Predictions of a model fitted to DFT for possibly hypothetical materials.

When a neutral Nb vacancy in ZrNb2Sb [Cmcm] (Nb-rich) is calculated with ML-DFT-r2SCAN, the formation energy is 1.9 eV.